Estimated by a model fitted to DFT

Calculations on Hf migration by the vacancy mechanism in Rh (space group Fm-3m) (fcc, on Rh's site, paired with a vacancy of Rh) with ML-estimated r2SCAN meta-GGA yield a migration barrier of 1.96 eV.
Calculations on the F_O–Li_i center in polar orthorhombic HfO2 (space group Pca2_1) with estimated HSE06 hybrid DFT yield a pair binding energy ((F_O–Li_i)^0 from F_O^- + Li_i^+, positive = bound) of 0.63 eV.
Calculations on Ru_i migration in cadmium telluride (CdTe) (charge state +1) with surrogate r2SCAN meta-GGA yield a migration barrier of 0.62 eV.
With surrogate HSE06 hybrid DFT, we obtain for Te on O's site next to interstitial H in α-quartz GeO2 (space group P3121) a pair binding energy ((Te_O–H_i)^4+ from Te_O^3+ + H_i^+, positive = bound) of -0.94 eV.
Calculations on the C_Sn–Zn_Sn center in rutile SnO2 (space group P4_2/mnm) with ML-HSE06 hybrid DFT yield a pair binding energy (EF = Ev + Eg/2, positive = bound) of 0.89 eV.
With ML-HSE06 hybrid DFT, we obtain for the K_Al–Mn_Al center in aluminum nitride (AlN) (remark: shallow levels aren't counted) an Ec − ε(+/2+) of 5.12 eV.
Calculations on the Be_i–H_i center in alpha-quartz SiO2 (space group P3_221) with ML-predicted HSE06 hybrid DFT yield a pair binding energy ((Be_i–H_i)^+ from Be_i^0 + H_i^+, positive = bound) of 3.79 eV.
Calculations on As_i migration in rutile TiO2 (space group P4_2/mnm) (charge state -1) with ML-predicted r2SCAN meta-GGA yield a migration barrier of 0.99 eV.
With surrogate HSE06 hybrid DFT, we obtain for the Fe_Ti–Na_Sr center in antiferrodistortive SrTiO3 (remark: shallow levels aren't counted) an ε(0/+) − Ev of 0.43 eV.
Calculations on W_i migration in ordered crystalline InGaZnO4 (space group P2/m) (charge state +3) with ML-estimated r2SCAN meta-GGA yield a migration barrier of 1.24 eV.
With surrogate HSE06 hybrid DFT, we obtain for Se on O's site next to Ta on Zr's site in monoclinic ZrO2 (space group P21/c) (remark: shallow levels aren't counted) an Ec − ε(3+/5+) of 4.48 eV.
Calculations on the Hf_W–Ta_W center in 2H-WSe2 (space group P6_3/mmc) with surrogate HSE06 hybrid DFT yield a pair binding energy (n-type limit, EF = Ec, positive = bound) of -0.94 eV.